Surrogate-model predictions

Task: estimate the ML-estimated HSE result for Cd<sub>Si</sub>–Bi<sub>Si</sub> in 4H-SiC (space group P6<sub>3</sub>mc).
Answer: E<sub>bind</sub> (positive = bound) for (Bi<sub>Si</sub>-Cd<sub>Si</sub>)<sup>1-</sup> formed from Bi<sub>Si</sub><sup>1+</sup> + Cd<sub>Si</sub><sup>2-</sup> 0.89 eV

Task: estimate the surrogate HSE result for O<sub>i</sub>–Sc<sub>Si</sub> in quartz (SiO<sub>2</sub>) (space group P3<sub>2</sub>21) (remark: shallow levels aren't counted).
Answer: (2+/1+) thermodynamic transition level above the valence band edge 0.44 eV

Task: estimate the estimated r²SCAN result for diffusion of indium-site niobium via indium vacancies in bixbyite In<sub>2</sub>O<sub>3</sub> (space group Ia-3) (charge state -1).
Answer: migration barrier 3.09 eV

Q: What does ML-estimated r²SCAN give for sulfur interstitial migration in rutile GeO<sub>2</sub> (space group P4<sub>2</sub>/mnm) (charge state -2)?
A: The migration barrier is 0.6 eV.

Task: estimate the ML-estimated r²SCAN result for vanadium interstitial migration in monoclinic HfO<sub>2</sub> (space group P2<sub>1</sub>/c) (charge state +3).
Answer: migration barrier 2.62 eV

Q: What does ML-predicted HSE give for Cr<sub>i</sub>–Al<sub>La</sub> in A-La<sub>2</sub>O<sub>3</sub>?
A: The E<sub>bind</sub> (positive = bound) for Fermi level in the middle of the gap is 0.91 eV.

Task: estimate the ML-predicted HSE result for silver at the beryllium position neighboring selenium at the oxygen position in wurtzite BeO (space group No. 186) (remark: shallow levels aren't counted).
Answer: (1−/3−) thermodynamic transition level above the valence band edge 9.14 eV

Task: estimate the surrogate HSE result for N<sub>i</sub>–H<sub>i</sub> in beta-Ga<sub>2</sub>O<sub>3</sub> (space group C2/m).
Answer: E<sub>bind</sub> (positive = bound) for neutral defects 2.8 eV

Task: estimate the ML-HSE result for C<sub>O</sub>–B<sub>Zr</sub> in tetragonal ZrSiO<sub>4</sub> (space group I4<sub>1</sub>/amd).
Answer: E<sub>bind</sub> (positive = bound) for (B<sub>Zr</sub>-C<sub>O</sub>)<sup>5+</sup> formed from B<sub>Zr</sub><sup>1-</sup> + C<sub>O</sub><sup>6+</sup> 4.78 eV

Task: estimate the ML-HSE result for Ni<sub>i</sub>–P<sub>O</sub> in bixbyite Y<sub>2</sub>O<sub>3</sub> (remark: shallow levels aren't counted).
Answer: (0/1−) thermodynamic transition level above the valence band edge 3.54 eV

Q: What does ML-estimated HSE give for Zr<sub>Si</sub>–C<sub>Si</sub> in β-Si<sub>3</sub>N<sub>4</sub>?
A: The E<sub>bind</sub> (positive = bound) for neutral defects is 0.73 eV.

Task: estimate the ML-predicted r²SCAN result for iron interstitial migration in diamond-cubic Si (space group Fd-3m) (charge state +2).
Answer: migration barrier 0.73 eV